Neural-network predictions for known or invented materials

IrSbSe in P213 by ML-DD-r2SCANH with spin-orbit coupling => estimated band gap 1.68 eV
Y2Ir3Si5 in P21 by ML-r2SCAN meta-GGA => bulk modulus 167 GPa
Rh(110)/1L-WSi₂N₄ contact by ML-r2SCAN+rVV10 => unrelaxed work of separation 0.83 J/m²
Si (silicon) in Fd-3m, P substitutional by ML-HSE06 hybrid DFT (remark: further charges may be stable) => transition level above valence band (+1/0) 1.11 eV